Surrogate-model predictions

compound  space group  case  method  result
rutile SnO2  -  Cl_O-Sn_i pair  ML-estimated HSE06  binding energy (attraction positive) for Cl_O(+1) + Sn_i(+2) + e⁻ → Cl_O–Sn_i(+2) -0.58 eV
theta-Al2O3  -  single Na atom replacing Al as a nearest neighbour of In on the Al sublattice  ML-HSE06  binding energy associated with In_Al(0) + Na_Al(-1) → In_Al–Na_Al(-1) 0.09 eV
rutile GeO2  P42/mnm  interstitial Cu atom as a nearest neighbour of substitutional N on the O site  estimated HSE06  Fermi-level-dependent binding energy at the valence band's top -1.32 eV
4H-SiC  -  F_i defect and one Pt atom in place of a host C atom side by side  surrogate HSE06  binding energy with pair and constituents neutral 3.01 eV
zinc-blende CdTe  F-43m  single Ti atom replacing Cd paired with a single Nb atom replacing Cd at nearest-neighbour distance  ML-predicted HSE06  energy gain upon Nb_Cd(+1) + Ti_Cd(0) → Nb_Cd–Ti_Cd(+1) 0.12 eV
low quartz (SiO2)  -  complex of a magnesium atom occupying a silicon site and a Na_i interstitial  ML-estimated HSE06  binding energy with pair and constituents neutral 6.93 eV
monoclinic ZrO2  P21/c  nearest-neighbor pair of Ge in place of one Zr atom and B in place of one Zr atom  surrogate HSE06  binding energy for B_Zr(-1) + Ge_Zr(-2) → B_Zr–Ge_Zr(-3) 0.31 eV
monoclinic HfO2  -  interstitial F paired with one C atom in an interstitial position at nearest-neighbour distance  ML-predicted HSE06  binding energy (positive if they attract) (Fermi level at the host's own trapped hole's level) -0.02 eV
wurtzite AlN  -  single Mn atom replacing Al adjacent to substitutional Cd on the Al site  estimated HSE06  stabilization energy of the pair in Cd_Al(-1) + Mn_Al(0) → Cd_Al–Mn_Al(-1) 0.25 eV
zinc-blende GaSb  -  nearest-neighbour pair of an extra Be atom between lattice sites and a single Cl atom replacing Sb  ML-estimated HSE06  binding energy (attraction positive) for Cl_Sb(0) + Be_i(0) → Cl_Sb–Be_i(0) 0.94 eV
fluorite CeO2  -  cobalt atom at an interstitial site beside niobium at a cerium site  ML-HSE06  E_B (neutral) 0.94 eV
BN  F-43m  complex of fluorine at a nitrogen site and interstitial chlorine  estimated HSE06  energy released by the reaction F_N(+1) + Cl_i(0) → F_N–Cl_i(+1) 3.6 eV
hafnon, HfSiO4  -  complex of N occupying one O site and Re on the Si sublattice at nearest-neighbour separation  ML-predicted HSE06  neutral binding energy 2.98 eV
hexagonal La2O3  P-3m1  C substituting for O next to a Fe_La substitution  surrogate HSE06  complex binding energy with E_F at the conduction band's bottom -0.34 eV
wurtzite BeO  P63mc  In_Be-Nb_Be complex  estimated HSE06  equilibrium binding energy at the conduction band's bottom 0.19 eV
zinc-blende InP  -  nearest-neighbour configuration of one Cr atom in an interstitial position and the Se_P substitutional defect  ML-predicted HSE06  neutral binding energy 0.11 eV
anatase TiO2  I41/amd  Ag on Ti's site next to Cu on Ti's site  ML-predicted HSE06  binding energy of the neutral pair 0.79 eV
wurtzite GaN  -  Mn substituting for Ga immediately neighbouring one Na atom in place of a host Ga atom  surrogate HSE06  equilibrium binding energy at the conduction band's bottom -0.93 eV
wurtzite ZnO  P63mc  Mo_Zn-Na_Zn complex  ML-predicted HSE06  binding energy for Mo_Zn(+2) + Na_Zn(-1) → Mo_Zn–Na_Zn(+1) 0.99 eV
CuAu-I ordered InGaAs2  P-4m2  Nb-on-In substitution and one N atom in place of a host As atom on neighbouring sites, an ordered alloy  ML-predicted HSE06  binding energy, neutral complex from neutral partners 0.31 eV
silicon  -  C_i defect and an empty Si lattice site side by side  ML-predicted HSE06  Fermi-level-dependent binding energy at the valence band's top 2.93 eV
orthorhombic Si2N2O  -  extra Ni atom between lattice sites as a nearest neighbour of interstitial Li  ML-estimated HSE06  defect-pair binding energy for Li_i(+1) + Ni_i(+1) → Li_i–Ni_i(+2) -0.72 eV
diamond  -  As on C's site next to Se on C's site  estimated HSE06  binding energy associated with As_C(+1) + Se_C(+2) → As_C–Se_C(+3) -3.57 eV
SiGe, ordered as zinc blende (the real alloy is random)  -  W_Si substitution beside copper at a germanium site  estimated HSE06  equilibrium binding energy at the conduction band's bottom 1.4 eV
c-In2O3  -  V_O defect as a nearest neighbour of Hf occupying one In site  ML-estimated HSE06  binding energy (positive if they attract) (Hf_In(+1) + v_O(+1) + e⁻ → Hf_In–v_O(+1)) -0.56 eV
zinc-blende AlAs  -  nearest-neighbour pair of the Fe-on-Al substitution and N on the As sublattice  ML-estimated HSE06  binding energy (positive if they attract) (Fermi level at the valence band's top) 0.22 eV
germanium  -  complex of Mg on the Ge site and an extra, interstitial Be atom  ML-predicted HSE06  stabilization energy of the pair in Mg_Ge(-2) + Be_i(+2) → Mg_Ge–Be_i(0) 1.61 eV
bixbyite Sc2O3  -  nearest-neighbor pair of Sc at an O site and In replacing a Sc atom  estimated HSE06  complex binding energy, In_Sc(-1) + Sc_O(-1) → In_Sc–Sc_O(-2) 1.34 eV
zinc-blende ZnSe  -  substitutional Cu on the Zn sublattice paired with N replacing a Se atom  estimated HSE06  fixed-charge binding energy (q = -2) -0.49 eV
3C-GaP  -  Cd at a Ga site paired with a Ta atom occupying a Ga site  ML-estimated HSE06  binding energy (positive if they attract) (Cd_Ga(-1) + Ta_Ga(0) → Cd_Ga–Ta_Ga(-1)) 0.12 eV
bulk 2H-WS2  -  complex of fluorine replacing a sulfur atom and a copper atom at an interstitial site  estimated HSE06  binding energy for E_F pinned at the valence band's top -0.34 eV
InGaZnO4  P2/m  complex of Sn at a site normally held by In and Fe substituting for In at nearest-neighbour separation, an ordered alloy  ML-estimated HSE06  charge-conserving binding energy for Fe_In(+1) + Sn_In(+1) → Fe_In–Sn_In(+2) -0.31 eV